Estimated by a model fitted to DFT

Q: What does ML-r²SCAN+rVV10 give for P6/mmm TiB2(0001) on Pm-3m HoTl(110)?
A: The work of separation (WoS) is 3.59 J m⁻².